Machine-learning estimates, not calculations

Crystal; Functional; Remark; W_sep [J/m^2]
cubic YSb(100)/orthorhombic Ba2PdF6(100); ML-r2SCAN+rVV10; this method failed a lab check: work of separation; 1.56
Al(111)/N-terminated Ta2N(−12−11) stack; ML-r2SCAN+rVV10; this method has passed no lab check, and failed one on pairs that react; 2.61
monoclinic Pd5B2(201)/hcp Os(10-11); ML-r2SCAN+rVV10; -; 4.36
orthorhombic Ag3Sn(100)/orthorhombic LaAsTe(100); ML-r2SCAN+rVV10; this method failed a lab check: work of separation; 0.85
tetragonal TiAlN2(001) [rock salt (100)]/hexagonal Ti2GaC(0001); ML-r2SCAN+rVV10; -; 3.42
orthorhombic YGe(010)/hexagonal MgTe(10-10); ML-r2SCAN+rVV10; this method failed a lab check: work of separation; 0.91
cubic CdSe(110)/cubic CuCl(110); ML-r2SCAN+rVV10; -; 0.33
tetragonal CuAlS2(110)/cubic GaP(110); ML-r2SCAN+rVV10; -; 1.6
bcc V(100)/hexagonal TaB2(0001); ML-r2SCAN+rVV10; -; 6.05
orthorhombic AuSn4(010)/trigonal Ta2C(10-10); ML-r2SCAN+rVV10; -; 3.06
I4/mmm La2BiO2(103) on P4/mmm MnPt(110); ML-r2SCAN+rVV10; -; 1.86
B2 TbMg(100)/rhombohedral Bi2Te3(0001); ML-r2SCAN+rVV10; this method failed a lab check: work of separation; 2.49
I4/mcm Ni2B(110) on Cmce KO(111); ML-r2SCAN+rVV10; this method failed a lab check: work of separation; 0.65
orthorhombic SrHfO3(010)/rhombohedral NaInSe2(10-14); ML-r2SCAN+rVV10; -; 1.07
Fm-3m Cu(100) on Pm-3m MgPd(110); ML-r2SCAN+rVV10; -; 2.75
La(111)/MgF2(100) stack; ML-r2SCAN+rVV10; this method failed a lab check: a work of adhesion's change between two substrates; 0.57